* Ge3 P1 S1 Se5 Sr2 in Pnna: ML-r2SCAN+rVV10 net magnetic moment 0.00 μB/atom
* intermetallic NdZn$_{2}$Al$_{2}$ in I4/mmm: ML-r²SCAN (remark: 4f moments left out) net magnetic moment 0.00 μB/atom
* barium digermanate in P2$_{1}$/c: ML-r²SCAN net magnetic moment 0.00 μB/atom
* Ta$_{5}$Mo$_{2}$C$_{5}$ (tantalum molybdenum carbide) in I4/mmm: ML-r²SCAN net magnetic moment 0.00 μB/atom
* K$_{2}$Na$_{2}$PuS$_{4}$ (potassium sodium plutonium sulfide) in C2/m: ML-r²SCAN net magnetic moment 0.07 μB/atom
* RbTcN$_{2}$ (rubidium technetium nitride) in Fd$\bar{3}$m: ML-r²SCAN net magnetic moment 0.00 μB/atom
* GdHgW$_{2}$O$_{8}$ (gadolinium mercury tungsten oxide) in Cc: ML-r2SCAN+rVV10 net magnetic moment 0.00 μB/atom
* Zr$_{2}$Ti$_{3}$Cd$_{2}$N$_{8}$ (zirconium titanium cadmium nitride) in P$\bar{3}$m1: ML-r²SCAN net magnetic moment 0.00 μB/atom